Machine-learning estimates, not calculations

ML-estimated r2SCAN+rVV10 gives tetragonal TaRu (110) with an orthorhombic V3B4 (001) overlayer a work of separation W_sep of 5.32 J m⁻². ML-estimated r2SCAN+rVV10 gives cubic SnF3 (100) with an orthorhombic BeO2H2 (001) overlayer a work of separation W_sep of 0.88 J m⁻².